{"formula": "VB₂(101̄2) [P6/mmm] grown on CdS(110) [F4̄3m]", "xc": "ML-r2SCAN+rVV10", "interface dipole potential [eV]": -0.82}
{"formula": "ScF₃(100) [Pm3̄m] grown on K₂S₃(100) [Cmc2₁], lattice match 2", "xc": "ML-r2SCAN+rVV10", "interface dipole potential [eV]": 1.07}
{"formula": "Cmcm NiB(010) on Cmc21 Bi2GeO5(100)", "xc": "ML-r2SCAN+rVV10", "interface dipole potential [eV]": 0.03}
{"formula": "Cu₃VSe₄(100) [P4̄3m] grown on ZnO(112̄0) [P6₃mc]", "xc": "ML-r2SCAN+rVV10", "interface dipole potential [eV]": -0.89}